Estimates for ideal, clean interfaces

crystal	functional	remark	work of separation [J/m²]
PdCu3 (110) [Pm-3m]/CsICl2 (10-11) [R-3m] junction	surrogate r2SCAN+rVV10	this method failed a lab check: work of separation	1.62
Mo3Ga (110) [Pm-3n]/CuBS2 (101) [I-42d] junction	surrogate r2SCAN+rVV10	this method failed a lab check: work of separation	3.14
C (0001) [P63/mmc]/FeNi (001) [P4/mmm] junction	surrogate r2SCAN+rVV10	-	0.92
KHoS2 (0001) [R-3m]/Cs2TeBr6 (111) [Fm-3m] junction	surrogate r2SCAN+rVV10	-	0.37
PaIr3 (111) [Pm-3m]/PrMg (110) [Pm-3m] junction	surrogate r2SCAN+rVV10	-	3.24
Pm-3m TmAu(110) on Fm-3m GeTe(110)	surrogate r2SCAN+rVV10	this method failed a lab check: work of separation	1.69
ScPt3 (100) [Pm-3m]/InAs (100) [F-43m] junction	surrogate r2SCAN+rVV10	this method failed a lab check: work of separation	3.04
TiO2 (101) [I41/amd]/Sr2Si (100) [Pnma] junction	surrogate r2SCAN+rVV10	-	1.43
Li (110) on top of fluorite-structured NiSi2 (111)	surrogate r2SCAN+rVV10	this method has passed no lab check, and failed one on pairs that react	2.22
PrB6 (111) [Pm-3m]/TaN (10-10) [P-6m2] junction	surrogate r2SCAN+rVV10	-	1.5
Cu (001) on top of sinoite-structured Si2N2O (110)	surrogate r2SCAN+rVV10	this method failed its lab check	1.71
Al (001) on top of orthorhombic perovskite-structured NaTaO3 (001)	surrogate r2SCAN+rVV10	this method failed a lab check: a work of adhesion's change between two substrates	1.09
Fm-3m Al(100) on I4/mcm TiSb2(110)	surrogate r2SCAN+rVV10	-	1.79
CuInSe2 (101) [I-42d]/AlWO4 (20-1) [C2/m] junction	surrogate r2SCAN+rVV10	-	0.7
Im-3m Cr(110) on P-3m1 CaCd2P2(10-11)	surrogate r2SCAN+rVV10	this method failed a lab check: work of separation	2.21
Fm-3m K2S(110) on P-4m2 AlInAs2(100) [zincblende (110)]	surrogate r2SCAN+rVV10	-	0.75
IrGe (001) [Pnma]/Nb6C5 (11-1) [C2/m] junction	surrogate r2SCAN+rVV10	-	3.47
I41md TaAs(001) on R-3c Al2O3(0001)	surrogate r2SCAN+rVV10	this method failed a lab check: work of separation	1.52
LaPb3 (100) [Pm-3m]/Mo2GaC (0001) [P63/mmc] junction	surrogate r2SCAN+rVV10	-	2.92
Pm-3m PdCu3(100) on R-3c Ga2O3(0001)	surrogate r2SCAN+rVV10	this method failed a lab check: work of separation	1.5
Imm2 Cu2GeTe3(010) on I41/amd Mo2N(001)	surrogate r2SCAN+rVV10	-	1.78
PbTiO3 (100) [P4mm]/MoS2 (0001) [P63/mmc] junction	surrogate r2SCAN+rVV10	-	0.64
P63/mmc Ti2AlN(0001) on Pm-3m ScPd3(110)	surrogate r2SCAN+rVV10	-	4.53
GaSb (111)A [F-43m]/PbS (111) [Fm-3m] junction	surrogate r2SCAN+rVV10	-	0.48
PtP2 (110) [Pa-3]/GaAs (110) [F-43m] junction	surrogate r2SCAN+rVV10	-	1.75
TaB2 (10-11) [P6/mmm]/MgCu2 (111) [Fd-3m] junction	surrogate r2SCAN+rVV10	-	3.05
NaI (110) [Fm-3m]/CaSnO3 (10-14) [R-3] junction	surrogate r2SCAN+rVV10	-	0.62
C2/c Nb2O5(100) on P42/nmc ZrO2(100)	surrogate r2SCAN+rVV10	-	1.58
VTc (110) [Pm-3m]/TmIn3 (110) [Pm-3m] junction	surrogate r2SCAN+rVV10	-	2.84
Pm-3m YZn(111) on P-6m2 WC(11-20)	surrogate r2SCAN+rVV10	-	3.33
Ag (110) [Fm-3m]/CoCr2O4 (100) [Fd-3m] junction	surrogate r2SCAN+rVV10	this method failed a lab check: work of separation	1.39
Ba2Nb5O9 (001) [P4/mmm]/AlF3 (11-20) [R-3c] junction	surrogate r2SCAN+rVV10	this method failed a lab check: work of separation	1.13